amorphous Ni–W–B (60 at.% Ni, 24 at.% W and 16 at.% B) was studied in ML-r2SCAN meta-GGA (remark: a learned potential made the glass; the modulus is about 15% above a fully relaxed glass's), where its E-modulus equals 172 GPa.
The point defect F(O) in TiHf7O16 [P1, triclinic] was studied in ML-HSE06 hybrid DFT (remark: further charges may be stable), where its trap level Et − Ev (1+/0) equals 3.70 eV.
Within ML-r2SCAN+rVV10, amorphous Ta0.66Ti0.19Nb0.15Ox (remark: a learned potential made the glass) is found to have a density of 6.47 g/cm3.
ZrHgSr2S5 [Cmc2_1, orthorhombic] was studied in ML-r2SCAN meta-GGA, where its me* equals 0.61 mₑ.
PaSbO5 [Cmce, orthorhombic] was studied in ML-r2SCAN meta-GGA, where its formation energy from the elements equals -2.63 eV/atom.
amorphous Ge62La27Ag11 oxynitride with 40% N was studied in an ML model of a learned potential, where its density equals 4.98 g/cm3.
C8HN4O2Rb [P21/c] was studied in ML-r2SCAN meta-GGA, where its effective mass of a hole (m*h) equals 5.4 mₑ.
N dissolved in Mo at 400 K was studied in ML-r2SCAN meta-GGA, where its GB segregation free energy equals -2.23 eV.
The (100) surface of Y3Ge2 [P4/mbm] was studied in ML-DFT (PBEsol), where its surface energy σ equals 1.29 J/m^2.
CuPtTa [P-6m2, hexagonal] was studied in ML-r2SCAN meta-GGA, where its bulk modulus B0 equals 236 GPa.
Mn2Bi12PdPt9Au6 [R-3] was studied in ML-HSE06 hybrid DFT, where its predicted band gap Eg equals 0.00 eV.
GeSiTe3 [P-1, triclinic] was studied in ML-G0W0 with spin-orbit coupling, where its predicted band gap Eg equals 1.69 eV.